Machine-learning estimates, not calculations

orthorhombic chromium monoboride (111) on top of CrSi2-type niobium digermanide (10-10) was studied in surrogate r²SCAN+rVV10, where its work of separation equals 3.5 J/m².
rhodium(001) bonded to zirconia(101) (tetragonal zirconia type) was studied in surrogate r²SCAN+rVV10 (remark: this method failed a lab check: a work of adhesion's change between two substrates), where its work of separation equals 1.6 J/m².
titanium disilicide (010) [Fddd] on top of orthorhombic ScAlN2(010) [wurtzite (10-10)] was studied in surrogate r²SCAN+rVV10 (remark: this method failed a lab check: work of separation), where its work of separation equals 2 J/m².
Within surrogate r²SCAN+rVV10, monoclinic Co2Al9(001) on top of trigonal CuScS2(11-20) (remark: this method failed a lab check: work of separation) is found to have a work of separation of 1.7 J/m².
Within surrogate r²SCAN+rVV10, hexagonal molybdenum monocarbide (11-20) on top of tetragonal yttrium disilicide (103) is found to have a work of separation of 3 J/m².
Imm2 Cu2SnTe3(010) on Pm-3n V3Sn(110) was studied in surrogate r²SCAN+rVV10, where its work of separation equals 3.4 J/m².
P63/mmc Zn(0001) on P-3m1 Sb2Te(0001) was studied in surrogate r²SCAN+rVV10, where its work of separation equals 0.6 J/m².
rhombohedral arsenic(0001) on top of hexagonal zirconium diboride (0001) was studied in surrogate r²SCAN+rVV10, where its work of separation equals 2.2 J/m².
Within surrogate r²SCAN+rVV10, face-centered cubic thorium(110) on top of cubic Ta3Al2C(110) is found to have a work of separation of 3.5 J/m².
Within surrogate r²SCAN+rVV10, tetragonal titanium aluminide (001) on top of tetragonal copper indium diselenide (110) (remark: this method failed a lab check: work of separation) is found to have a work of separation of 3 J/m².
Within surrogate r²SCAN+rVV10, face-centered cubic platinum(111) on top of cubic boron arsenide (110) (remark: this method failed a lab check: work of separation) is found to have a work of separation of 3 J/m².
Zn(0001) on GaPO4(01−12) (berlinite structure) was studied in surrogate r²SCAN+rVV10 (remark: this method failed a lab check: a work of adhesion's change between two substrates), where its work of separation equals 0.5 J/m².
Fm-3m InTe(111) on Fm-3m LaMg3(110) was studied in surrogate r²SCAN+rVV10, where its work of separation equals 1.5 J/m².
γ-Ni(111) on top of cubic germanium telluride (100) was studied in surrogate r²SCAN+rVV10 (remark: this method failed a lab check: work of separation), where its work of separation equals 2.4 J/m².